Surrogate-model predictions

## ZrN (Fm-3m), K migration by the vacancy mechanism, rock-salt, on N's site, paired with a vacancy of N
surrogate r2SCAN results
kinetic barrier to long-range diffusion: 3.42 eV

## GaP, interstitial Ta atom carrying total charge +2, zinc-blende
ML-estimated r2SCAN results
migration barrier: 1.69 eV

## LaAlO3, In_i, q = +3, rhombohedral
estimated r2SCAN results
activation energy for migration: 1.26 eV

## Si (Fd-3m), Be(Si) diffusing via V(Si) in charge state -2, diamond-cubic
ML-r2SCAN results
migration barrier: 1.66 eV

## silicon carbide (P63mc, No. 186), vacancy-mediated vanadium diffusion on the Si sublattice, 4H, 1+ charge state
ML-r²SCAN results
migration barrier: 5.53 eV

## InP (F-43m), interstitial W [+2], zinc-blende
ML-estimated r2SCAN results
migration enthalpy: 1.31 eV

## Cu (Fm-3m), barium migration by the vacancy mechanism, fcc, on Cu's site, paired with a vacancy of Cu
ML-r2SCAN results
rate-limiting migration barrier: 1.27 eV

## germanium, vacancy-mediated Sb_Ge (V_Ge partner) [+2]
ML-estimated r2SCAN results
energy barrier for diffusion (excluding formation): 1.22 eV

## CoSi2 (Fm-3m), vacancy-mediated C diffusion, fluorite-type, on Si's site, paired with a vacancy of Si
ML-predicted r2SCAN results
migration enthalpy: 1.6 eV

## In2O3, vacancy-mediated Re_In (V_In partner) with charge -4, bixbyite
ML-r2SCAN results
migration barrier: 2.42 eV

## SiGe (F-43m), 0 state of Mg on interstitial sites, ordered zinc-blende
surrogate HSE06 results
hopping barrier for long-range diffusion: 1.43 eV

## YOF (R-3m), tin migration by the interstitial mechanism, rhombohedral, charge 0
surrogate r2SCAN results
kinetic barrier to long-range diffusion: 1.36 eV

## fluorite-type CaF₂, vanadium diffusing interstitially, charge state +2
estimated DFT-r2SCAN results
migration barrier: 2.06 eV

## LiTaO3, Si atom at an interstitial site in charge state -2, rhombohedral
surrogate r2SCAN results
long-range migration barrier: 0.98 eV

## TaN, N-site Cu with an adjacent N vacancy, WC-type
ML-estimated r2SCAN results
rate-limiting migration barrier: 4.73 eV

## C (Fd-3m), vacancy-mediated zinc diffusion, diamond-cubic, on C's site, paired with a vacancy of C, charge 0
ML-r2SCAN results
migration enthalpy: 8.66 eV

## ZrO2 (P21/c), vacancy-mediated beryllium diffusion, monoclinic, on Zr's site, paired with a vacancy of Zr, charge -6
ML-r2SCAN results
migration barrier: 1.8 eV

## wurtzite ZnO, +2 state of Zr atom at an interstitial site
ML-estimated HSE06 results
migration barrier: 1.23 eV

## hafnon, HfSiO4, Bi interstitial carrying total charge +1
surrogate r2SCAN results
long-range migration barrier: 0.36 eV

## TiN, Cu(N) diffusing via V(N), rock-salt
ML-estimated r2SCAN results
long-range migration barrier: 3.42 eV

## cuprite Cu2O, interstitial I [-1]
ML-r2SCAN results
hopping barrier for long-range diffusion: 0.33 eV

## SiO2 (P3221), H interstitial in the +1 charge state, α-quartz
ML-estimated HSE06 results
energy barrier for diffusion (excluding formation): 0.5 eV

## TiC, Mg_Ti–V_Ti complex, rock-salt
ML-r2SCAN results
long-range migration barrier: 5.2 eV

## tetragonal SrTiO3, interstitial Bi, q = +3
surrogate HSE06 results
long-range migration barrier: 1.45 eV

## Al2O3 (R-3c), substitutional C on the O sublattice diffusing with a O vacancy in charge state +2, corundum
estimated r2SCAN results
migration enthalpy: 2.58 eV

## Co (P63/mmc), vacancy-mediated Si diffusion, hcp, on Co's site, paired with a vacancy of Co
ML-estimated r2SCAN results
migration barrier: 0.77 eV

## SnO (P4/nmm), Cr in interstitial configuration carrying total charge +2, tetragonal
ML-estimated r2SCAN results
activation energy for migration: 0.76 eV

## BeO (P63mc), interstitially diffusing Ta with charge 0, wurtzite
ML-predicted r2SCAN results
migration enthalpy: 1.43 eV

## GaN, interstitial H atom in the -1 charge state, wurtzite
ML-r2SCAN results
kinetic barrier to long-range diffusion: 1.67 eV

## Sc2O3, interstitially diffusing Cu with charge +1, bixbyite
ML-r2SCAN results
migration barrier: 0.83 eV

## GaAs (F-43m), P migration by the vacancy mechanism, zinc-blende, on As's site, paired with a vacancy of As, charge -2
ML-estimated r2SCAN results
long-range migration barrier: 2.59 eV

## La2O3, substitutional Br on the O sublattice diffusing with a O vacancy with charge +1, hexagonal
ML-predicted r2SCAN results
migration energy: 2.71 eV